Rough figures, taken from calculations and perturbed at random

orthorhombic HfO2 (hafnium oxide) [Pca21], vacancy–La complex (VO–LaHf) / approximate HSE06 hybrid DFT / E_b (La_Hf^- + V_O^0 ⇌ (La_Hf–V_O)^-, positive = bound) 0.49 eV
wurtzite AlN [P63mc], Si on Al's site next to Y on Al's site / approximate HSE06 hybrid DFT / E_b (Fermi energy at mid-gap, positive = bound) 0.28 eV
monoclinic InGaZnO4 (indium gallium zinc oxide) [P2/m], Mg–Ga complex (MgZn–GaZn), an ordered alloy / approximate HSE06 hybrid DFT / E_b (Fermi energy at mid-gap, positive = bound) 0.16 eV
zircon-type HfO4Si, Ti–F complex (TiHf–FO) / approximate HSE06 hybrid DFT (remark: some electrons of F_O–Ti_Hf(-4) may be the host's own; the host may rearrange around F_O(-1)) / E_b (F_O^- + Ti_Hf^2- + e⁻ ⇌ (F_O–Ti_Hf)^4-, positive = bound) -0.93 eV
α-quartz SiO2 [P3221], Mg on Si's site next to a vacancy of O / approximate HSE06 hybrid DFT / E_b (Mg_Si^2- + V_O^0 ⇌ (Mg_Si–V_O)^2-, positive = bound) 0.88 eV
cubic InP [F-43m], H–Mg complex (H_i–Mg_In) / approximate HSE06 hybrid DFT / E_b (Fermi energy at the valence band edge, positive = bound) 0.55 eV
alpha-Al2O3 [R-3c], Zn–C complex (ZnAl–CO) / approximate HSE06 hybrid DFT / E_b (neutral defects, positive = bound) 2.52 eV
cubic O3Y2, O–O complex (O_i–O_i) / approximate HSE06 hybrid DFT (remark: O_i–O_i(-4) is lower with its parts further apart) / E_b (O_i^2- + O_i^2- ⇌ (O_i–O_i)^4-, positive = bound) -1.27 eV
β-Ga2O3 [C2/m], Be on Ga's site next to Fe on Ga's site / approximate HSE06 hybrid DFT / E_b (Fermi energy at the conduction band edge, positive = bound) 0.02 eV
m-O2Zr, vacancy–N complex (VO–NO) / approximate HSE06 hybrid DFT / E_b (neutral defects, positive = bound) 2.46 eV
CuAu-I ordered InGaAs2 [P-4m2], S on As's site next to a vacancy of Ga, an ordered alloy / approximate HSE06 hybrid DFT (remark: S_As–v_Ga(0) may not be converged; v_Ga can rearrange into a lower defect) / E_b (neutral defects, positive = bound) 1.56 eV
zinc-blende GaP [F-43m], Mg on Ga's site next to O on P's site / approximate HSE06 hybrid DFT / E_b (Mg_Ga^- + O_P^0 ⇌ (Mg_Ga–O_P)^-, positive = bound) 1.28 eV
cubic SZn, H–H complex (H_i–H_i) / approximate HSE06 hybrid DFT / E_b (neutral defects, positive = bound) 3.14 eV
bixbyite In2O3, vacancy–Sn complex (VIn–SnIn) / approximate HSE06 hybrid DFT (remark: the host may rearrange around Sn_In–v_In(+2); the host may rearrange around v_In(+1)) / E_b (Sn_In^+ + V_In^+ ⇌ (Sn_In–V_In)^2+, positive = bound) -0.15 eV
cubic ZnTe (zinc telluride) [F-43m], H–Al complex (H_i–Al_Zn) / approximate HSE06 hybrid DFT / E_b (Al_Zn^+ + H_i^+ ⇌ (Al_Zn–H_i)^2+, positive = bound) -0.6 eV
BN [F-43m], S on N's site next to interstitial H / approximate HSE06 hybrid DFT / E_b (S_N^+ + H_i^- ⇌ (S_N–H_i)^0, positive = bound) 1.43 eV
wurtzite GaN, H–In complex (H_i–In_Ga) / approximate HSE06 hybrid DFT / E_b (neutral defects, positive = bound) -0.1 eV
cubic MgO (magnesium oxide) [Fm-3m], vacancy–B complex (VMg–BMg) / approximate HSE06 hybrid DFT / E_b (B_Mg^+ + V_Mg^2- ⇌ (B_Mg–V_Mg)^-, positive = bound) 2.05 eV
monoclinic HfZrO4 (hafnium zirconium oxide) [Pc], N–Al complex (NO–AlHf), an ordered alloy / approximate HSE06 hybrid DFT (remark: the host may rearrange around Al_Hf–N_O(+6); Al_Hf–N_O(+6) may not be converged; the host may rearrange around Al_Hf(+1); the host may rearrange around N_O(+7); N_O(+7) may not be converged) / E_b (Fermi level at the host's own trapped hole's level, positive = bound) 3.22 eV
tungstenite (S2W) [P63/mmc], vacancy–vacancy complex (VW–VW) / approximate HSE06 hybrid DFT / E_b (neutral defects, positive = bound) 2.77 eV
β-N4Si3 [P63/m], C–C complex (CSi–CSi) / approximate HSE06 hybrid DFT / E_b (C_Si^2- + C_Si^0 ⇌ (C_Si–C_Si)^2-, positive = bound) 1.89 eV
Ge-I, F–Al complex (F_i–Al_Ge) / approximate HSE06 hybrid DFT / E_b (Al_Ge^- + F_i^- ⇌ (Al_Ge–F_i)^2-, positive = bound) 0.07 eV
cubic GaSb, H–Ga complex (H_i–Ga_Sb) / approximate HSE06 hybrid DFT (remark: Ga_Sb(0) may not be converged) / E_b (neutral defects, positive = bound) 1.93 eV
rutile O2Sn, vacancy–Al complex (VO–AlSn) / approximate HSE06 hybrid DFT / E_b (Al_Sn^0 + V_O^2+ ⇌ (Al_Sn–V_O)^2+, positive = bound) 0.54 eV